Estimates for ideal, clean interfaces

| Compound | Method | Remark | Work of separation [J m⁻²] |
|---|---|---|---|
| W(110) [Pm3̄n]/ScTaO₄(110) [P2/c] stack | surrogate r2SCAN+rVV10 | this method failed a lab check: work of separation | 2.21 |
| NbRu(101) [P4/mmm]/BeO(112̄0) [P6₃mc] stack | surrogate r2SCAN+rVV10 | this method failed a lab check: work of separation | 1.2 |
| AgCuS(001) [Cmcm]/BiI₃(0001) [R3̄] stack | surrogate r2SCAN+rVV10 | - | 0.3 |
| WTe₂(001) [Pmn2₁]/Sb₂TeSe₂(0001) [R3m] stack | surrogate r2SCAN+rVV10 | this method failed a lab check: work of separation | 0.27 |
| SrSn(001) [Cmcm]/ZrN(100) [Fm3̄m] stack | surrogate r2SCAN+rVV10 | - | 1.14 |
| Os(101̄1) [P6₃/mmc]/Na₃Sb(0001) [P6₃/mmc] stack | surrogate r2SCAN+rVV10 | this method failed a lab check: work of separation | 1.48 |
| Co(101̄0) [P6₃/mmc]/Ag(111) [Fm3̄m] stack | surrogate r2SCAN+rVV10 | - | 2.77 |
| NbRh₃(100) [Pm3̄m]/ZnAl₂Se₄(100) [I4̄] stack | surrogate r2SCAN+rVV10 | this method failed a lab check: work of separation | 2.24 |
| Cmcm TiSi2(021) on Fm-3m Rh(111) | surrogate r2SCAN+rVV10 | - | 4.68 |
| Nb₃Se₄(101̄0) [P6₃/m]/WC(101̄0) [P6̄m2] stack | surrogate r2SCAN+rVV10 | - | 2.02 |
| Cmcm Fe3Al2Si4(010) on Fm-3m ThN(100) | surrogate r2SCAN+rVV10 | - | 2.04 |
| Li(111) [Im3̄m]/Si(111) [Fd3̄m] stack | surrogate r2SCAN+rVV10 | this method failed a lab check: work of separation | 2.43 |
| MoSi₂(001) [I4/mmm]/RuO₂(110) [P4₂/mnm] stack | surrogate r2SCAN+rVV10 | - | 3.59 |
| P63mc ZnO(11-20) on P21/m ZrS3(001) | surrogate r2SCAN+rVV10 | - | 0.37 |
| Mo₃Ga(111) [Pm3̄n]/Pt₆Si₅(001) [P2₁/m] stack | surrogate r2SCAN+rVV10 | - | 4.37 |
| Y₂BiO₂(101) [I4/mmm]/TaB₂(101̄1) [P6/mmm] stack | surrogate r2SCAN+rVV10 | - | 1.36 |